Q: What does ML-r²SCAN give for Ga2NbAl in P4/mmm?
A: The unscreened plasma energy of free electrons is 4.61 eV.

Q: What does ML-r²SCAN give for Ni2RuS4 in P-1?
A: The reflectance (650 nm) is 49.0 %.

Task: estimate the ML-r²SCAN result for InP5 in P21/m, No. 11.
Answer: interband ε2 (5 eV) 14.2

Task: estimate the ML-r²SCAN result for B6Mo2Ti in P6/mmm, No. 191.
Answer: interband ε2 (0.5 eV) 78

Q: What does ML-r²SCAN give for Ge7N8 in Cm?
A: The hole density of states mass is 2.84 m_e.

Task: estimate the ML-r²SCAN result for CaO3Pt in R-3, No. 148.
Answer: hole mass (in the ab plane) 3.9 m_e

Q: What does ML-r2SCAN shifted to the HSE06 gap give for CuPtO3 in Pnma?
A: The refractive index at 589 nm (along c) is 3.13.

Task: estimate the ML-r2SCAN shifted to the HSE06 gap result for O9P3RbSr in P-6c2, No. 188.
Answer: birefringence at long wavelengths 0.0157

Task: estimate the ML-r2SCAN+U result for Cr3InMn2O8 in R3, No. 146.
Answer: elastic constant (C12) 149 GPa

Q: What does ML-r2SCAN with HSE06's shift give for melt-quenched amorphous Ti-Zr-Al-O-N (cation ratio Ti:Zr:Al = 56:28:16, N/(N+O) = 0.27) (remark: a learned potential made the glass; this method failed a lab check)?
A: The refractive index at 633 nm is 2.483.

Q: What does ML-r²SCAN give for scandium niobate in C2/m, No. 12?
A: The longitudinal sound speed is 7.64 km/s.

Q: What does ML-r²SCAN give for NiPtRhV in I-4m2, No. 119?
A: The states at Fermi level is 0.87 per eV per atom.